Estimates, from a fitted model

Columns: ML-estimated cell parameter c [ångströms]; ML-estimated Debye temperature θ_D [K]
CaLa2FeS5 (calcium lanthanum iron sulfide) [#140]: 12.04, 293
Hg2BrO [#96]: 10.02, 117
PbTb2CF2 [#146]: 14.94, 221
Sc-Fe-Ru compound ScFe1.65Ru0.35 [#194]: 9.24, 387
TbPdTa [P-62m]: 5.29, 195
C15H24WAs3 [#146]: 8.37, 232